# Output of a DFT surrogate for real and hypothetical materials (not simulated directly)

We ran ML-r2SCAN+rVV10 with HSE06 band edges on the Fm-3m PbF2(111)/Pn-3m Cu2O(111) interface and found that its valence band offset (PbF2 relative to Cu2O) is -2.6 eV.